Estimates, from a fitted model

# ML-estimated forbidden gap [eV]; ML-estimated volume per atom V₀ [Å³ per atom]; ML-estimated highest phonon frequency [cm-1]; ML-estimated Debye temperature θ_D [K]
Sb5BrO7 is 2.87, 18.31, 691, 230
Hg0.05Cd0.95Te is 1.28, 33.3, 152, 160
Rb0.04Cs0.96LiCl2 is 8.10, 28.2, 281, 200
Rb2AlAgBr6 is 3.82, 33.3, 339, 130
Zn3Sc2Cd9Se6Cl18 is 3.20, 26.0, 356, 190
K2SnSe3 is 2.23, 32.6, 257, 160
Zn0.04Mn0.96Bi2Se4 is 0.44, 26.8, 188, 160
Y3GeI11 is 2.74, 41.1, 199, 120